Surrogate-model predictions

When Sn migration by the vacancy mechanism in TiN (space group Fm-3m) (rock-salt, on N's site, paired with a vacancy of N) is calculated with surrogate r2SCAN, the migration barrier is 4.04 eV. We ran ML-estimated HSE06 on a defect pair of a C-on-Zr substitution and a P-on-Si substitution in zircon (ZrSiO$_{4}$) (remark: shallow levels aren't counted) and found that its transition level below conduction band (-4/-5) is 0.04 eV. When a defect pair of a Sr-on-Al substitution and an interstitial Cu atom in α-aluminum oxide (space group R$\bar{3}$c) is calculated with ML-HSE06, the binding energy (positive if they attract) (Sr_Al(-1) + Cu_i(+1) → Sr_Al–Cu_i(0)) is 0.71 eV. We ran estimated r2SCAN on migration of the $\mathrm{Cd_{B}}$–$\mathrm{V_{B}}$ pair in boron arsenide (space group F$\bar{4}$3m) (zinc-blende, charge state -2) and found that its migration barrier is 3.73 eV. When a defect pair of a Sn-on-Zn substitution and a Ta-on-Zn substitution in wurtzite zinc(II) oxide is calculated with estimated HSE06, the binding energy (positive if they attract) (Sn_Zn(+1) + Ta_Zn(+1) + e⁻ → Sn_Zn–Ta_Zn(+1)) is 0.22 eV. When W on Si's site next to interstitial Cr in diamond cubic Si (space group Fd-3m) is calculated with ML-HSE06 (remark: shallow levels aren't counted), the transition level above valence band (+1/0) is 0.99 eV. When a defect pair of a Be-on-Al substitution and an interstitial Ni atom in w-aluminum nitride is calculated with estimated HSE06 (remark: shallow levels aren't counted), the transition level above valence band (+1/0) is 2.07 eV. When a defect pair of a Ti-on-Ga substitution and an interstitial H atom in β-gallium(III) oxide (space group C2/m) is calculated with ML-predicted HSE06, the binding energy (positive if they attract) (Ti_Ga(+1) + H_i(+1) → Ti_Ga–H_i(+2)) is -0.39 eV. When $\mathrm{Si_{i}}$ diffusion in gallium(III) arsenide (space group F$\bar{4}$3m) (zinc-blende, charge state -2) is calculated with ML-HSE06, the migration barrier is 1 eV. We ran ML-predicted r2SCAN on H migration by the vacancy mechanism in Ni (space group Fm-3m) (fcc, on Ni's site, paired with a vacancy of Ni) and found that its migration barrier is 0.81 eV. When a defect pair of a K-on-C substitution and a N-on-C substitution in 4H-silicon carbide is calculated with ML-HSE06, the binding energy (positive if they attract) (K_C(0) + N_C(+1) → K_C–N_C(+1)) is 0.9 eV. We ran ML-HSE06 on a defect pair of a Ba-on-Mg substitution and a Li-on-Mg substitution in rock salt magnesia (remark: shallow levels aren't counted) and found that its transition level below conduction band (+2/+1) is 6.46 eV. When Y on Hf's site next to interstitial Na in HfO2 (space group Pca21) is calculated with estimated HSE06, the binding energy (positive if they attract) (Y_Hf(0) + Na_i(+1) → Y_Hf–Na_i(+1)) is 0.11 eV. We ran surrogate HSE06 on a defect pair of a B-on-Si substitution and a Br-on-O substitution in alpha-quartz silicon dioxide (space group P3$_{2}$21) (remark: shallow levels aren't counted) and found that its transition level below conduction band (0/-2) is 0.66 eV. We ran ML-estimated HSE06 on a defect pair of a Cl-on-O substitution and a W-on-In substitution in bixbyite indium(III) oxide (space group Ia$\bar{3}$) (remark: shallow levels aren't counted) and found that its transition level above valence band (+4/+3) is 2.27 eV. We ran estimated r2SCAN on S migration by the interstitial mechanism in YF3 (space group Pnma) (orthorhombic, charge 0) and found that its migration barrier is 0.65 eV.